Predictions of a model fitted to DFT for possibly hypothetical materials (not first-principles results).

Compound  Theory  Interfacial energy γ [J m-2]
TiAl2 on a ZnS(110) substrate  ML-r2SCAN  0.67
Cu3Se2 on a H-terminated diamond(111) substrate  ML-r2SCAN  -0.37
V3B2 on 4H-SiC(000-1)  ML-r2SCAN  2.74
Sc3FeC4 on a Si(100) substrate, with Sn segregation  ML-r2SCAN  0.46
Au5Sn on a CdTe(110) substrate  ML-r2SCAN  0.31
HfAl3 on a BeTe(110) substrate  ML-r2SCAN  1.07
Hf3Si2 on Ge(111)  ML-r2SCAN  0.77
PtSn2 on an AlN(0001) substrate  ML-r2SCAN  1.95
BaSi6 on a CdTe(110) substrate  ML-r2SCAN  -0.65
LaB6 on a ZnTe(110) substrate  ML-r2SCAN  1.06
TaN on a Ga2AsSb(110) substrate  ML-r2SCAN  -0.29
LaSi on a BP(001) substrate  ML-r2SCAN  0.19
Cu2Sb on BAs(001)  ML-r2SCAN  0.66
La3In on an In2AsP(110) substrate  ML-r2SCAN  -2.41
HfIr3 on a CdSe(0001) substrate  ML-r2SCAN  0.79
PtTe2 on a Ga2AsSb(110) substrate  ML-r2SCAN  0.48